These calculated values have been blurred a little, so none is exact

crystal & symmetry & case & functional & remark & result \\
\hline
wurtzite AlN & P63mc & yttrium–gallium complex (YAl–GaAl) & approximate hybrid DFT (HSE06) & at or just beyond a band edge in HSE06 & (0/-1) charge transition level below the CBM -0.29 eV \\
β-Ga2O3 & C2/m & oxygen–tin complex (O_i–Sn_Ga) & approximate hybrid DFT (HSE06) & - & E_bind (Fermi level at the host's own trapped hole's level, positive means attraction) -0.32 eV \\
monoclinic HfO2 & P21/c & C on O's site next to interstitial Cu & approximate hybrid DFT (HSE06) & the host may rearrange around C_O–Cu_i(-3); a level of C_O–Cu_i may be missing & (-1/-3) charge transition level above the VBM 6.16 eV \\
hexagonal GaN & - & germanium–beryllium complex (GeGa–BeGa) & approximate hybrid DFT (HSE06) & - & E_bind (Fermi level at the conduction band minimum, positive means attraction) 0.16 eV \\
α-Al2O3 & R-3c & vacancy–carbon complex (VO–CO) & approximate hybrid DFT (HSE06) & - & E_bind ((C_O–V_O)[+2] formed from C_O[0] + V_O[+2], positive means attraction) 1.18 eV \\
4H-SiC & - & hydrogen–oxygen complex (H_i–O_C) & approximate hybrid DFT (HSE06) & - & (+3/+1) charge transition level below the CBM 2.6 eV \\
ordered Hf0.5Zr0.5O2 & Pc & yttrium–lanthanum complex (YHf–LaHf), an ordered alloy & approximate hybrid DFT (HSE06) & the host may rearrange around La_Hf–Y_Hf(+2); the host may rearrange around La_Hf–Y_Hf(+1) & (+2/+1) charge transition level above the VBM 0.34 eV \\
diamond cubic Si & Fd-3m & Al on Si's site next to Ga on Si's site & approximate hybrid DFT (HSE06) & - & (-1/-2) charge transition level above the VBM 0.8 eV \\
SnO2 & P42/mnm & Ti migration by the interstitial mechanism, rutile, charge +3, unpaired electrons: 1 & approximate hybrid DFT (HSE06) & At the lowest form or the saddle a carrier is only weakly bound, and spreads over much of the supercell & energy barrier for migration along [0 0 1] 0.78 eV \\
zinc-blende AlAs & F-43m & silicon interstitial migration, q = +2 & approximate DFT (r2SCAN) & At the highest saddle the closed shell isn't the lowest electronic state & 3D migration energy barrier E_m 1.65 eV \\
quartz (SiO2) & P3221 & vacancy–phosphorus complex (VSi–PSi) & approximate hybrid DFT (HSE06) & P_Si–v_Si(-3) may not be converged; v_Si(-4) may not be converged & E_bind ((P_Si–V_Si)[-3] formed from P_Si[+1] + V_Si[-4], positive means attraction) 4.21 eV \\
zinc-blende InP & F-43m & vacancy–silicon complex (VIn–SiIn) & approximate hybrid DFT (HSE06) & Si_In–v_In can rearrange into a lower defect; v_In can rearrange into a lower defect & E_bind ((Si_In–V_In)[-2] formed from Si_In[+1] + V_In[-3], positive means attraction) 1.23 eV \\
2H-WSe2 & - & oxygen–chlorine complex (OSe–ClSe) & approximate hybrid DFT (HSE06) & - & (+1/0) charge transition level above the VBM 1.1 eV \\
ZnTe & F-43m & P on Te's site next to a vacancy of Te & approximate hybrid DFT (HSE06) & the host may rearrange around P_Te–v_Te(-1); P_Te–v_Te can rearrange into a lower defect; v_Te can rearrange into a lower defect & E_bind ((P_Te–V_Te)[-1] formed from P_Te[-1] + V_Te[0], positive means attraction) 0.28 eV \\